Rough figures, taken from calculations and perturbed at random.

Here the formation energy ΔE$_f$ per vacancy for In migration by the vacancy mechanism in Al (Fm-3m, fcc, on Al's site, paired with a vacancy of Al) is given by approximate r2SCAN as about 0.88 eV.
The approximate r2SCAN value of the formation energy ΔE$_f$ per vacancy for V$_{Nb}$-mediated Si$_{Nb}$ diffusion in cubic Nb (Im-3m, No. 229, bcc) is 2.82 eV.
Entry for V$_{Mo}$-mediated Zn$_{Mo}$ diffusion in cubic Mo (Im-3m, No. 229, bcc): approximate r2SCAN formation energy ΔE$_f$ per vacancy = about 3.2 eV.
Our approximate r2SCAN estimate of the formation energy ΔE$_f$ per vacancy for Mg migration by the vacancy mechanism in Ru (P63/mmc, hcp, on Ru's site, paired with a vacancy of Ru) is 2.86 eV.
With the approximate r2SCAN functional, the formation energy ΔE$_f$ per vacancy for Mg migration by the vacancy mechanism in Nb (Im-3m, bcc, on Nb's site, paired with a vacancy of Nb) works out to about 2.9 eV.
[approximate r2SCAN] The formation energy ΔE$_f$ per vacancy for V$_{Au}$-mediated Al$_{Au}$ diffusion in cubic Au (Fm-3m, No. 225, fcc) is 0.73 eV.
The value we adopt for the approximate r2SCAN formation energy ΔE$_f$ per vacancy of V$_{Cu}$-mediated Pd$_{Cu}$ diffusion in cubic Cu (Fm-3m, No. 225, fcc) is about 1.15 eV.
The table lists the approximate r2SCAN formation energy ΔE$_f$ per vacancy for V$_{Al}$-mediated Ge$_{Al}$ diffusion in cubic Al (Fm-3m, No. 225, fcc) as 1.0 eV.
Within the approximate r2SCAN approximation, the formation energy ΔE$_f$ per vacancy for Co migration by the vacancy mechanism in Ru (P63/mmc, hcp, on Ru's site, paired with a vacancy of Ru) takes the value about 3.08 eV.
